The numbers that follow are not calculations or measurements: all are machine-learned estimates of what the specified method would give. Some random noise has been added.

With the ML-predicted HSE06 functional, the association energy (neutral defects, positive means attraction) for a complex of Hf in an interstitial position and Mo in an interstitial position in bixbyite diindium trioxide (Ia-3, cubic) works out to -0.38 eV.
Result for P on S's site next to interstitial Mn in 2H-MoS2 (P63/mmc), ML-predicted HSE06 level, complex binding energy for neutral pair from neutral constituents (positive = bound): 1.55 eV.
Here the binding energy (cost of moving the two defects far apart, all species neutral) for the nearest-neighbour pair of substitutional bismuth on the Se site and the Al_W substitutional defect in single-layer WSe$_2$ is given by ML-predicted HSE06 as 0.81 eV.
Next is Sr on Zr's site next to interstitial Zn in monoclinic ZrO2 (P21/c), where ML-predicted HSE06 puts the E<sub>bind</sub> for neutral defects (positive = bound) at 5.3 eV.
Result for P<sub>Ti</sub>-B<sub>i</sub> in rutile (titanium dioxide), ML-predicted HSE06 level, E<sub>b</sub> for neutral defects (positive = bound): about 0.71 eV.
The E$_{b}$ (positive means attraction) for neutral pair from neutral constituents that ML-predicted HSE06 assigns to the C–Na complex ($\mathrm{C_{N}}$–$\mathrm{Na_{i}}$) in disilicon dinitride oxide (Cmc2$_{1}$, #36) is about 4.97 eV.
